Compound & Symmetry & Theory & r2SCAN-calculated average linear thermal expansivity at T = 300 K [ppm/K] \\
\hline
cubic YCu$_{14}$Pd$_{10}$ & Fm-3m & ML-r2SCAN, quasi-harmonic to first order & 13.4 \\